Estimates for ideal, clean interfaces

Crystal; Theory; Remark; Result
PbZrO3(100)/TiPtGe(110) junction; ML-predicted r2SCAN+rVV10; -; separation work 1.45 J/m^2
TiSi2(111) (Fddd)/WN(10-10) junction; ML-predicted r2SCAN+rVV10; -; separation work 1.34 J/m^2
Fm-3m Ag(110) on C2/m AlWO4(20-1); ML-predicted r2SCAN+rVV10; this method failed a lab check: work of separation; separation work 0.92 J/m^2
BaZnOS(010)/BaHCl(001) junction; ML-predicted r2SCAN+rVV10; -; separation work 0.3 J/m^2
P42/nmc Nb4O5(100) on Pnma SrNbO3(100); ML-predicted r2SCAN+rVV10; -; separation work 2.67 J/m^2
Pnma SrNbO3(010) on Pca21 Bi2MoO6(100); ML-predicted r2SCAN+rVV10; this method failed a lab check: work of separation; separation work 1.73 J/m^2
TlBiS2(10-14)/SnO(001) junction; ML-predicted r2SCAN+rVV10; -; separation work 0.36 J/m^2
Au(110)/AlB2-type YSi2(10-11) junction; ML-predicted r2SCAN+rVV10; -; separation work 2.24 J/m^2
NbC(100)/Pd(110) junction; ML-predicted r2SCAN+rVV10; -; separation work 2.97 J/m^2
P-6m2 TaN(10-10) on I4/mmm Pr2O2Te(101); ML-predicted r2SCAN+rVV10; this method failed a lab check: work of separation; separation work 0.89 J/m^2
F-43m ZnS(111)B on Fm-3m Cs2TeCl6(111); ML-predicted r2SCAN+rVV10; -; separation work 0.47 J/m^2
Cd2GeAs4(001)/CdP2(100) junction; ML-predicted r2SCAN+rVV10; -; separation work 0.55 J/m^2
P63/mmc NbSe2(0001) on Pnma TiB(001); ML-predicted r2SCAN+rVV10; -; separation work 2.27 J/m^2
Ti5Si3(10-10)/CoPt(100) junction; ML-predicted r2SCAN+rVV10; -; separation work 5.2 J/m^2
P6/mmm YCo5(11-21) on P6322 Ni3N(10-11); ML-predicted r2SCAN+rVV10; -; separation work 4.06 J/m^2
Cmcm FeAl6(100) on Fm-3m SnF3(110); ML-predicted r2SCAN+rVV10; this method failed a lab check: work of separation; separation work 1.98 J/m^2
Rh(001) on C(001) (diamond structure); ML-predicted r2SCAN+rVV10; this method failed its lab check; ideal work of separation (W_sep) 4.01 J/m^2
ScAl3(110)/TiH2(101) junction; ML-predicted r2SCAN+rVV10; -; separation work 1.76 J/m^2
Al(111)/KF(100) junction; ML-predicted r2SCAN+rVV10; this method failed a lab check: work of separation; separation work 0.32 J/m^2
Pt3Sn(111) on B-ended ScB2(11−21) (aluminium diboride structure); ML-predicted r2SCAN+rVV10; this method has passed no lab check, and failed one on pairs that react; ideal work of separation (W_sep) 3.8 J/m^2
P63/mmc NiSb(10-11) on Fm-3m Li2Te(110); ML-predicted r2SCAN+rVV10; this method failed a lab check: work of separation; separation work 0.85 J/m^2
P-4m2 InGaP2(100) [zincblende (110)] on Pnma CaSnO3(001); ML-predicted r2SCAN+rVV10; -; separation work 1.35 J/m^2
hexagonal CuAlO2(10-10)/SrHCl(001) junction; ML-predicted r2SCAN+rVV10; -; separation work 0.29 J/m^2
LaPd3(110)/CuInTe2(110) junction; ML-predicted r2SCAN+rVV10; this method failed a lab check: work of separation; separation work 1.98 J/m^2
P-3m1 Co2AlSi2(01-11) on Pmc21 AlGaN2(010) [wurtzite (10-10)]; ML-predicted r2SCAN+rVV10; this method failed a lab check: work of separation; separation work 2.05 J/m^2
P-4m2 AlGaAs2(001) [zincblende (100)] on Pnma LaAsTe(001); ML-predicted r2SCAN+rVV10; -; separation work 0.85 J/m^2
Li(100)/LuNbO4(110) junction; ML-predicted r2SCAN+rVV10; this method failed a lab check: work of separation; separation work 1.34 J/m^2
fcc Co(111)/ZrSiSe(001) junction; ML-predicted r2SCAN+rVV10; -; separation work 1.44 J/m^2
HfH2(101)/HgPo(110) junction; ML-predicted r2SCAN+rVV10; -; separation work 1.68 J/m^2
IrO2(110)/MoC(10-10) junction; ML-predicted r2SCAN+rVV10; -; separation work 2.66 J/m^2
Ta3B2(111)/PtS(101) junction; ML-predicted r2SCAN+rVV10; this method failed a lab check: work of separation; separation work 3.36 J/m^2
Pnma CaTiO3(001) on Pnma CaSnO3(001); ML-predicted r2SCAN+rVV10; -; separation work 2.99 J/m^2